formula & method & remark & V$_{t}$ shift [V] \\
\hline
amorphous SiO2/HfO2 with an oxide layer of 50% Al and 50% Y & ML-r²SCAN & a learned potential made the glass; this method failed a lab check; the HfO2 is largely crystalline & -0.171 \\
stack with a mixed oxide of niobium (75%) and sodium (25%) between amorphous SiO$_{2}$ and amorphous HfO$_{2}$ & ML-r²SCAN & a learned potential made the glass; this method failed a lab check; the HfO2 is largely crystalline & -0.650 \\
stack with a mixed oxide of dysprosium (50%) and calcium (50%) between amorphous SiO$_{2}$ and amorphous HfO$_{2}$ & ML-r²SCAN & a learned potential made the glass; this method failed a lab check; the HfO2 is largely crystalline & -0.668 \\
stack with a mixed oxide of tungsten (75%) and barium (25%) between amorphous SiO$_{2}$ and amorphous HfO$_{2}$ & ML-r²SCAN & a learned potential made the glass; this method failed a lab check; the HfO2 is largely crystalline & -0.631 \\
a-SiO$_{2}$/TlO_x/a-HfO$_{2}$ & ML-r²SCAN & a learned potential made the glass; this method failed a lab check; the HfO2 is largely crystalline & -1.157 \\
a-SiO$_{2}$/BeO_x/a-HfO$_{2}$ & ML-r²SCAN & a learned potential made the glass; this method failed a lab check; the HfO2 is largely crystalline & 0.054 \\
amorphous SiO2/HfO2 with an oxide layer of 50% Gd and 50% Lu & ML-r²SCAN & a learned potential made the glass; this method failed a lab check; the HfO2 is largely crystalline & -0.345 \\
amorphous SiO$_{2}$/HfO$_{2}$ with a dipole layer of Po oxide (3.6×10¹⁴ cations/cm²) & ML-r²SCAN & a learned potential made the glass; this method failed a lab check; the HfO2 is largely crystalline & -0.844 \\
amorphous SiO$_{2}$/HfO$_{2}$ with a dipole layer of In oxide (10.9×10¹⁴ cations/cm²) & ML-r²SCAN & a learned potential made the glass; this method failed a lab check; the HfO2 is largely crystalline & -0.168 \\
stack with a mixed oxide of phosphorus (75%) and beryllium (25%) between amorphous SiO$_{2}$ and amorphous HfO$_{2}$ & ML-r²SCAN & a learned potential made the glass; this method failed a lab check; the HfO2 is largely crystalline & -0.312 \\
stack with a mixed oxide of lithium (75%) and dysprosium (25%) between amorphous SiO$_{2}$ and amorphous HfO$_{2}$ & ML-r²SCAN & a learned potential made the glass; this method failed a lab check; the HfO2 is largely crystalline & -0.763 \\
stack with a mixed oxide of europium (75%) and yttrium (25%) between amorphous SiO$_{2}$ and amorphous HfO$_{2}$ & ML-r²SCAN & a learned potential made the glass; this method failed a lab check; the HfO2 is largely crystalline & -0.404 \\